ML estimates (not calculations):

When K2SI6 (P21/c) is calculated with ML-r2SCAN + spin-orbit coupling, the coefficient α of the linear-in-k spin splitting in the conduction band is 0.000 eV Å.
When triclinic LiPdGaF₆ (P1) is calculated with ML-r2SCAN shifted to the HSE06 gap, the Δn(λ → ∞) is 0.05.
We ran ML-r2SCAN and r2SCAN+rVV10 on orthorhombic Ba₃GaTe₄Cl (Pnma) and found that its reflectivity below the band gap is 0.18.
When tetragonal YAl₂Ni (P4/mmm) is calculated with ML-DFT (r2SCAN), the interband imaginary permittivity ε″ at 1 eV is 24.
We ran ML-DFT (r2SCAN) on Ni6P8Pt2Pb3S (Amm2) and found that its magnetization M is 0.00 μB/atom.
We ran ML-hybrid DFT (HSE06) on the triclinic KCuZr₂F₁₁(001) surface (P1̄) (from the bulk band edges) and found that its electron affinity (EA) is 4.9 eV.
We ran ML-hybrid DFT (HSE06) on triclinic C₉H₁₂Li₂N₈O₃ (P1̄) and found that its predicted smallest direct band-gap energy E_g,dir is 5.4 eV.
We ran ML-DFT (r2SCAN) on YBiCS (P63mc) and found that its hole effective mass along c is 0.8 m_0.